Rough figures, taken from calculations and perturbed at random

compound	symmetry	system	theory	remark	result
HfZrO4	Pc	carbon on the oxygen site, an ordered alloy	approximate HSE06	the host may rearrange around C_O(+6); C_O(+6) may not be converged; the host may rearrange around C_O(+4)	CBM-referenced depth of ε(+6/+4) 2.72 eV
baddeleyite-type HfO2	-	single F atom replacing O immediately neighbouring a single Nb atom replacing Hf	approximate HSE06	some electrons of F_O–Nb_Hf(-3) may be the host's own	ε(0/-3) measured down from the conduction band edge 0.1 eV